Approximate values: calculated results with some random noise added.

Approximate HSE puts the pairing energy (Mg<sub>Sc</sub>′ + Si<sub>Sc</sub><sup>•</sup> → (Mg<sub>Sc</sub>–Si<sub>Sc</sub>)<sup>×</sup>, positive means attraction) for a Mg–Si defect pair (Mg<sub>Sc</sub>–Si<sub>Sc</sub>) in cubic Sc<sub>2</sub>O<sub>3</sub> at about 0.72 eV.
As for the ErSi/AlN(000-1) contact (remark: this method failed its lab check; 4f levels left out), the p-type SBH with approximate r2SCAN with HSE06 band edges comes out at 3.34 eV.
Approximate r²SCAN partition energy E<sub>part</sub> (in In<sub>0.5</sub>Ga<sub>0.5</sub>As − in InP) for substitutional Sc on the Ga or In site at the In<sub>0.5</sub>Ga<sub>0.5</sub>As/InP(001) heterointerface (1.43 x 10^14 cm^-2): 0.1 eV.
Note on a Si–Ti defect pair (Si<sub>N</sub>–Ti<sub>Si</sub>) in β-Si<sub>3</sub>N<sub>4</sub>: pairing energy (Si<sub>N</sub><sup>•</sup> + Ti<sub>Si</sub><sup>×</sup> → (Si<sub>N</sub>–Ti<sub>Si</sub>)<sup>•</sup>, positive means attraction) with approximate PBE0 is about 0.4 eV.
Note that the approximate r2SCAN+rVV10 with HSE06 band edges p-type SBH for P-6m2 MoP(10-10) on P42/mnm ZnF2(110) (remark: this method failed a lab check: a barrier's change between two metals on one substrate) is about 4.6 eV.
With exchange and correlation described by approximate r2SCAN (VASP, unrelaxed, cells: 2, k points: 2), the segregation energy relative to the bulk for P for Si in plane 1 (site 3, with 4 Ti and 2 Si as neighbours) at a contact of amorphous Ti0.50(Si,Ge)0.50 on Si0.5Ge0.5, sample 6 is -1.4 eV.
[approximate HSE] The charge-state transition level (+/0) under the CBM for a B–F defect pair (B<sub>Mg</sub>–F<sub>O</sub>) in MgO (remark: B_Mg–F_O can rearrange into a lower defect) is about 1.49 eV.
